Estimates for ideal, clean interfaces

| Compound | Functional | Remark | Result |
|---|---|---|---|
| trigonal Ti₆O(0001) on hexagonal TaB₂(0001) | ML-r2SCAN+rVV10 | - | separation work 7.94 J m-2 |
| cubic SrMg(100) on delafossite PtCoO₂(0001) | ML-r2SCAN+rVV10 | - | separation work 4.65 J m-2 |
| F-43m BN(110) on Pnma InSbS3(001) | ML-r2SCAN+rVV10 | - | separation work 0.4 J m-2 |
| pyrite-type PdAs₂(111) on trigonal Sc₂C(0001) | ML-r2SCAN+rVV10 | - | separation work 3.24 J m-2 |
| P6/mmm MgB2(0001) on F-43m BP(111)B | ML-r2SCAN+rVV10 | this method failed a lab check: work of separation | separation work 2.8 J m-2 |
| cubic Cu₃NbSe₄(100) on tetragonal Ga₂AsP(001) [zincblende (100)] | ML-r2SCAN+rVV10 | - | separation work 0.89 J m-2 |
| Fd-3m HfW2(111) on Pnma CoB(001) | ML-r2SCAN+rVV10 | - | separation work 6.05 J m-2 |
| tetragonal TaP(101) on face-centered cubic Ni(111) | ML-r2SCAN+rVV10 | - | separation work 4.04 J m-2 |
| hexagonal Co(101̄0) on tetragonal NbAs(103) | ML-r2SCAN+rVV10 | - | separation work 2.74 J m-2 |
| Pm-3m NdHg(100) on Pm-3m ScAl3(110) | ML-r2SCAN+rVV10 | - | separation work 2.36 J m-2 |
| Cmcm ZrTe5(010) on R3m InSe(0001) | ML-r2SCAN+rVV10 | this method failed a lab check: work of separation | separation work 0.19 J m-2 |
| monoclinic MgWO₄(110) on cubic C(110) | ML-r2SCAN+rVV10 | - | separation work 1.19 J m-2 |
| tetragonal CuAu(001) on cubic ScSe(100) | ML-r2SCAN+rVV10 | - | separation work 1.57 J m-2 |
| P-62m NaO(10-10) on P-4m2 CdZnTe2(112) [zincblende (110)] | ML-r2SCAN+rVV10 | - | separation work 0.97 J m-2 |
| I41/amd Sn(110) on F-43m SiC(111)B | ML-r2SCAN+rVV10 | this method failed a lab check: work of separation | separation work 2.22 J m-2 |
| face-centered cubic Ag(110) on L21 Co₂MnGe(100) | ML-r2SCAN+rVV10 | - | separation work 2.93 J m-2 |
| α-BiTaO₄(110) on hexagonal BaAgSb(101̄2) | ML-r2SCAN+rVV10 | - | separation work 1.38 J m-2 |
| ε-Cu₁₅Si₄(100) on bcc Na(100) | ML-r2SCAN+rVV10 | - | separation work 1.41 J m-2 |
| B2 TiTc(100) on cubic AgCl(100) | ML-r2SCAN+rVV10 | this method failed a lab check: work of separation | separation work 2.07 J m-2 |
| rock-salt HgPo(110) on orthorhombic Y₃TaO₇(100) | ML-r2SCAN+rVV10 | this method failed a lab check: work of separation | separation work 0.69 J m-2 |
| α-W(110) on orthorhombic Rb₂Se₃(010) | ML-r2SCAN+rVV10 | this method failed a lab check: work of separation | separation work 2.04 J m-2 |
| P63/mmc Zr(10-10) on C2/c LaNbO4(110) | ML-r2SCAN+rVV10 | this method failed a lab check: work of separation | separation work 1.62 J m-2 |
| P63/mmc Hf2S(0001) on P63/mmc Tc(0001) | ML-r2SCAN+rVV10 | - | separation work 4.86 J m-2 |
| Ir(111)/LiTaO₃(112̄0) | ML-r2SCAN+rVV10 | this method failed a lab check: a work of adhesion's change between two substrates | ideal work of separation (W_sep) 1.37 J m-2 |
| face-centered cubic Ni(100) on rhombohedral RbDyS₂(101̄1) | ML-r2SCAN+rVV10 | this method failed a lab check: work of separation | separation work 1.39 J m-2 |
| La(001)/Ga-terminated Ti₂GaC(0001) | ML-r2SCAN+rVV10 | this method has passed no lab check, and failed one on pairs that react | ideal work of separation (W_sep) 2.42 J m-2 |
| P63/m Si3N4(0001) on P-3m1 Er2O2Se(0001) | ML-r2SCAN+rVV10 | - | separation work 3.31 J m-2 |
| WC-type ZrTe(101̄0) on B2 TbMg(100) | ML-r2SCAN+rVV10 | - | separation work 2.11 J m-2 |
| Fm-3m ScSb(100) on P63/mmc Nb2AlC(0001) | ML-r2SCAN+rVV10 | - | separation work 2.9 J m-2 |
| hexagonal Ti(0001) on tetragonal ZnGeP₂(100) | ML-r2SCAN+rVV10 | this method failed a lab check: work of separation | separation work 3.56 J m-2 |
| tetragonal Ta₄N₅(100) on orthorhombic Pt₂Ge₃(100) | ML-r2SCAN+rVV10 | - | separation work 2.33 J m-2 |
| Pm-3m FeCo(110) on I4/m Hf5Te4(110) | ML-r2SCAN+rVV10 | - | separation work 2.25 J m-2 |